Estimates, from a fitted model

Chapter 3 focuses on Sb₂Ge₂SeO₄, with an ML-estimated high-frequency permittivity of 7.0.